Estimates, from a fitted model

For each compound: ML-estimated room-temperature thermal conductivity [W/(m K)]; ML-estimated highest zone-center phonon frequency [cm⁻¹]; ML-estimated volume per atom V₀ [Å³ per atom]; ML-estimated formation energy [eV atom⁻¹]
Tl0.06InCu0.68Ag0.24Te2: 1.42, 180, 30.6, -0.32
In0.22Ga0.78S: 3.13, 380, 22.4, -0.9
Hg2TmSbS5: 0.64, 350, 23.6, -0.8
Au3GeP7: 3.87, 480, 18.90, -0.13
GaHGe2O6: 5.4, 1800, 11.07, -1.9
Bi1.85Ga0.15Se3: 0.66, 200, 28.0, -0.34
Tl2GeSe3: 0.407, 280, 29.0, -0.38
Cu3PbS4: 3.40, 330, 20.0, -0.30
Yb2Hf1.95Zr0.05O7: 2.56, 760, 12.49, -3.8
KBiTe2: 0.78, 130, 36.3, -0.61
AgY0.98Al0.02F4: 1.40, 460, 13.79, -3.3
Ti1.007Te1.7S0.3: 3.62, 330, 25.5, -0.9
Li2Er1.39Nd0.06Ta3O10: 1.71, 890, 11.83, -3.2
RbScO4: 2.03, 890, 15.10, -2.1
Zn0.97Mn0.03GeAs2 (I-42d): 8.0, 280, 22.6, -0.20
CaGa2As2 (P63/mmc): 4.98, 280, 22.8, -0.74